Machine-learning estimates, not calculations

Within ML-r²SCAN+rVV10, Cmcm tantalum monoboride (010)/P6$_{3}$mc aluminum nitride (10-10) (remark: this method failed a lab check: work of separation) is found to have an ideal work of separation of 3.09 J/m^2. Within ML-r²SCAN+rVV10, P6$_{3}$/mmc Zr$_{2}$InN(0001)/Pnma lanthanum yttrium oxide (110) (remark: this method failed a lab check: work of separation) is found to have an ideal work of separation of 1.88 J/m^2. Within ML-r²SCAN+rVV10, I41md TaAs(001) on P-3m1 SiTe2(10-10) is found to have an ideal work of separation of 3.18 J/m^2. Within ML-r²SCAN+rVV10, Be(0001) on WO2(111) (tugarinovite structure) (remark: this method has passed no lab check, and failed one on pairs that react) is found to have an ideal work of separation of 1.68 J/m^2. Within ML-r²SCAN+rVV10, Pna21 CdP2(100) on Fm-3m NaF(100) is found to have an ideal work of separation of 0.29 J/m^2. Within ML-r²SCAN+rVV10, Im-3m tantalum(110)/Pm-3m SrMg(110) is found to have an ideal work of separation of 2.11 J/m^2. Imm2 copper germanium telluride (101)/Pm-3n V$_{3}$Sn(111) was studied in ML-r²SCAN+rVV10, where its ideal work of separation equals 3.24 J/m^2. the rhodium(001)/YLF(112) interface was studied in ML-r²SCAN+rVV10 (remark: this method failed a lab check: a work of adhesion's change between two substrates), where its ideal work of separation equals 0.62 J/m^2. Within ML-r²SCAN+rVV10, P6$_{3}$/mmc technetium(10-10)/Pnma Pt$_{2}$Ge$_{3}$(100) is found to have an ideal work of separation of 3.46 J/m^2. Within ML-r²SCAN+rVV10, Im-3m niobium(110)/C2/m Nb$_{6}$C$_{5}$(110) is found to have an ideal work of separation of 4.79 J/m^2. Within ML-r²SCAN+rVV10, P-3m1 platinum diselenide (0001)/F-43m copper(I) bromide (110) (remark: this method failed a lab check: work of separation) is found to have an ideal work of separation of 0.23 J/m^2. P6$_{3}$mc magnesium telluride (11-20)/Cmce Bi$_{2}$TeO$_{6}$(010) was studied in ML-r²SCAN+rVV10, where its ideal work of separation equals 1.39 J/m^2. C2/m Ni$_{3}$Sn$_{4}$(20-1)/Pnma germanium selenide (100) was studied in ML-r²SCAN+rVV10 (remark: this method failed a lab check: work of separation), where its ideal work of separation equals 0.93 J/m^2. F-43m GaN(110) on F-43m SiGe(110) was studied in ML-r²SCAN+rVV10, where its ideal work of separation equals 1.95 J/m^2. Within ML-r²SCAN+rVV10, C2/c strontium metasilicate (10-1)/Pnma copper antimony disulfide (001) is found to have an ideal work of separation of 0.5 J/m^2. the nickel(111)/zirconium carbide (001) interface was studied in ML-r²SCAN+rVV10 (remark: this method has passed no lab check, and failed one on pairs that react), where its ideal work of separation equals 3.15 J/m^2. P6$_{3}$/mmc tungsten diboride (10-12)/P6$_{3}$/mmc titanium(0001) was studied in ML-r²SCAN+rVV10, where its ideal work of separation equals 6.02 J/m^2. Fm-3m copper(100)/Fm-3m hafnium nitride (100) was studied in ML-r²SCAN+rVV10, where its ideal work of separation equals 2.45 J/m^2. Pt(001) on Ta2O5(100) (B-type pentoxide structure) was studied in ML-r²SCAN+rVV10 (remark: this method failed a lab check: a work of adhesion's change between two substrates), where its ideal work of separation equals 1.18 J/m^2. Within ML-r²SCAN+rVV10, I4/mmm NbGa$_{3}$(101)/P6$_{3}$mc lead iodide (0001) [4H polytype] (remark: this method failed a lab check: work of separation) is found to have an ideal work of separation of 0.5 J/m^2. Within ML-r²SCAN+rVV10, Pm-3m iron rhodium (110)/I-4 zinc indium telluride (001) (remark: this method failed a lab check: work of separation) is found to have an ideal work of separation of 1.69 J/m^2. P4/nmm BaZrN2(001) on P-4m2 InGaP2(100) [zincblende (110)] was studied in ML-r²SCAN+rVV10, where its ideal work of separation equals 0.65 J/m^2. Within ML-r²SCAN+rVV10, P6$_{3}$/mmc AuSn(0001)/Fm-3m rhodium(111) is found to have an ideal work of separation of 2.87 J/m^2. Within ML-r²SCAN+rVV10, P-3m1 Sc2C(0001) on I41/amd YPO4(110) (remark: this method failed a lab check: work of separation) is found to have an ideal work of separation of 1.62 J/m^2. P-6m2 GaSe(0001) on P-3m1 Nd2O2Se(01-11) was studied in ML-r²SCAN+rVV10, where its ideal work of separation equals 0.32 J/m^2. Within ML-r²SCAN+rVV10, R-3m bismuth(01-12)/Fm-3m gold(111) is found to have an ideal work of separation of 1.43 J/m^2. Within ML-r²SCAN+rVV10, P4/mmm platinum manganese (101)/P-3m1 MgO$_{2}$H$_{2}$(0001) (remark: this method failed a lab check: work of separation) is found to have an ideal work of separation of 0.48 J/m^2. Im-3m tungsten(100)/I4/m Ti$_{4}$O$_{5}$(100) was studied in ML-r²SCAN+rVV10, where its ideal work of separation equals 3.83 J/m^2. Within ML-r²SCAN+rVV10, P63/mmc Tb(10-11) on P4/mmm FeNi(100) is found to have an ideal work of separation of 3.92 J/m^2. Within ML-r²SCAN+rVV10, Fm-3m ThSe(100) on P-3m1 Ag2F(01-11) is found to have an ideal work of separation of 2.19 J/m^2. P4/mmm SrNb4O6(001) on Fd-3m CoCr2O4(100) was studied in ML-r²SCAN+rVV10 (remark: this method failed a lab check: work of separation), where its ideal work of separation equals 2.53 J/m^2. Within ML-r²SCAN+rVV10, Fm-3m platinum(111)/F-43m aluminum arsenide (110) (remark: this method failed a lab check: work of separation) is found to have an ideal work of separation of 2.77 J/m^2.